Machine-learning estimates for possibly hypothetical materials (not calculations)

## tetragonal Rb2(N3)Br (P4/mbm, tetragonal)
ML-HSE06 results
predicted band gap: 5.35 eV

## NaLaHf2Te2O12 (P-1)
ML-HSE06 results
predicted band gap: 4.73 eV